ML-DFT (r2SCAN) gives Ba₉In₄Cu₃Pd₅ (space group P-1, #2) a Pugh's ductility index (B/G) of 2.4.
ML-DFT (r2SCAN) gives Cu4TiTe4 (space group I-42m) a ∂E_g/∂p of -15 meV/GPa.
ML-r²SCAN + spin-orbit coupling gives Sr₄SSe₃ (space group Pmmm, #47) a valence-band spin splitting Δ_v of 0.0 meV.
ML-DFT (r2SCAN) gives CuNbTe2 (space group P63mc) a best-axis ρλ of 211 ×10⁻¹⁶ Ω m².
ML-DFT (r2SCAN) predicts that Ca2Ni7 (space group R-3m) has a μ_0M_s of 0.25 T.
ML-DFT (r2SCAN) gives B2 EuCd a N(E_F) of 0.8 per eV per atom.
ML-DFT (r2SCAN) predicts that LaFe3Cu2 (space group P6/mmm) has a N(E_F) of 0.7 per eV per atom.
ML-DFT (r2SCAN) gives Be4B2S6O25 (space group P-3) a stiffness coefficient c13 of 26 GPa.